Predictions of a model fitted to DFT for materials that may not exist.

| compound | symmetry | functional | optical permittivity ε_opt |
|---|---|---|---|
| CrP3O9 | P-6c2 | ML-HSE06 hybrid DFT | 2.54 |
| RbYSnTe3 | P21/m | ML-HSE06 hybrid DFT | 7.33 |